Surrogate-model predictions for materials that may not exist (not simulated directly)

formula, space group, functional, estimated band gap E_g [eV]
Ag2Ge3Te3SeS3, "Pm, monoclinic", ML-r2SCAN, 0.2
BaCu3, "R3m, rhombohedral", ML-r2SCAN, 0.0
Ir2Ag3, "Aem2, orthorhombic", ML-r2SCAN, 0.0
La2Zn3Si3Pt2, "P4mm, tetragonal", ML-r2SCAN, 0.0
Ge12Si17P3, "P1, triclinic", ML-r2SCAN, 0.0
TiVF6, "P-1, triclinic", ML-r²SCAN+U, 0.7
CrZr2O7, P21, ML-r²SCAN+rVV10, 2.1
LaScZr2, P4mm, ML-r2SCAN, 0.0